Estimated by a model fitted to DFT

Compound & Symmetry & System & Functional & Remark & Result \\
\hline
hexagonal La2O3 & P-3m1, trigonal & complex of a K interstitial defect and substitutional Fe on the La site & ML-HSE06 & - & Eb (isolated defects minus complex) for neutral pair from neutral constituents 3.02 eV \\
β-Ga2O3 & - & complex of substitutional P on the Ga site and substitutional C on the O site & surrogate HSE06 & shallow levels aren't counted & charge-state transition level (+2/+1) referenced to the VBM 2.69 eV \\
wurtzite ZnO & P6_3mc, hexagonal & interstitial I diffusion, q=+1 & ML-estimated r²SCAN & - & migration barrier 0.65 eV \\
CuAu-I ordered InGaAs2 & P-4m2, tetragonal & complex of an O interstitial defect and substitutional Fe on the In site, ordered alloy & ML-estimated HSE06 & - & Eb (isolated defects minus complex) for neutral pair from neutral constituents 0.25 eV \\
HfO2 & P21/c & W migration by the interstitial mechanism, monoclinic, charge +4 & ML-predicted r²SCAN & - & migration barrier 2.56 eV \\
cubic CdTe & - & complex of a N interstitial defect and substitutional O on the Te site & ML-HSE06 & shallow levels aren't counted & charge-state transition level (+2/+1) referenced to the VBM 0.06 eV \\
zircon-type ZrSiO4 & - & complex of substitutional W on the Zr site and substitutional Fe on the Si site & surrogate HSE06 & - & Eb (isolated defects minus complex) for Fe_Si^{+1} + W_Zr^{+2} ⇌ (Fe_Si–W_Zr)^{+3} -0.65 eV \\
monoclinic ZrO2 & P2_1/c, monoclinic & complex of substitutional Cl on the O site and substitutional Ba on the Zr site & ML-predicted HSE06 & - & Eb (isolated defects minus complex) for neutral pair from neutral constituents 4.01 eV \\
wurtzite GaN & - & complex of substitutional Nb on the Ga site and substitutional Ge on the Ga site & ML-predicted HSE06 & shallow levels aren't counted & charge-state transition level (+3/+2) referenced to the VBM 1.61 eV \\
w-AlN & - & complex of substitutional Si on the Al site and substitutional As on the N site & ML-estimated HSE06 & shallow levels aren't counted & charge-state transition level (+3/+2) referenced to the VBM 0.07 eV \\
rutile GeO2 & P4_2/mnm, tetragonal & complex of a Co interstitial defect and substitutional Sc on the Ge site & surrogate HSE06 & - & Eb (isolated defects minus complex) for n-type limit, EF = Ec 0.78 eV \\
B1 N1 & F-43m, cubic & complex of a Co interstitial defect and substitutional P on the B site & surrogate HSE06 & - & Eb (isolated defects minus complex) for neutral pair from neutral constituents 1.81 eV \\
θ-Al2O3 & C2/m, monoclinic & complex of a Na interstitial defect and substitutional C on the O site & estimated HSE06 & shallow levels aren't counted & charge-state transition level (+5/+4) under the CBM 5.78 eV \\
Hf1 O4 Zr1 & Pc, monoclinic & complex of a Fe interstitial defect and substitutional Sc on the Hf site, ordered alloy & ML-predicted HSE06 & - & Eb (isolated defects minus complex) for Sc_Hf^{-1} + Fe_i^{-2} ⇌ (Sc_Hf–Fe_i)^{-3} 0 eV \\
2H-MoS2 & - & complex of a H interstitial defect and a Fe interstitial defect & ML-HSE06 & - & Eb (isolated defects minus complex) for n-type limit, EF = Ec 1.06 eV \\
α-SnO & P4/nmm & interstitial Cu next to interstitial Na & ML-HSE06 & - & Eb (isolated defects minus complex) for EF = Ev + Eg/2 -0.05 eV \\
4H-SiC & P63mc & Pt on C's site next to vanadium (V, which isn't a vacancy) on Si's site & estimated HSE06 & - & Eb (isolated defects minus complex) for neutral pair from neutral constituents 1.59 eV \\
Si2N2O & Cmc21 & Cl migration by the vacancy mechanism, orthorhombic, on N's site, paired with a vacancy of N, charge +1 & ML-estimated r²SCAN & - & migration barrier 4.57 eV \\
rutile SnO2 & P4_2/mnm, tetragonal & complex of substitutional La on the Sn site and substitutional Al on the Sn site & ML-predicted HSE06 & - & Eb (isolated defects minus complex) for Al_Sn^{0} + La_Sn^{0} ⇌ (Al_Sn–La_Sn)^{0} 1.14 eV \\
quartz (SiO2) & P3_221, trigonal & complex of a K interstitial defect and substitutional Ca on the Si site & ML-predicted HSE06 & shallow levels aren't counted & charge-state transition level (+1/0) referenced to the VBM 1.93 eV \\
bixbyite In2O3 & - & complex of a Be interstitial defect and substitutional Re on the In site & ML-estimated HSE06 & - & Eb (isolated defects minus complex) for neutral pair from neutral constituents 0.01 eV \\
anatase TiO2 & - & complex of a vanadium interstitial defect and substitutional Ni on the Ti site & ML-predicted HSE06 & shallow levels aren't counted & charge-state transition level (0/-1) under the CBM 0.28 eV \\
zinc-blende AlAs & F-43m, cubic & interstitial Sb diffusion, q=+1 & estimated r²SCAN & - & migration barrier 0.99 eV \\
2H-WSe2 & - & complex of a Li interstitial defect and a H interstitial defect & surrogate HSE06 & - & Eb (isolated defects minus complex) for H_i^{+1} + Li_i^{+1} ⇌ (H_i–Li_i)^{+2} -0.36 eV \\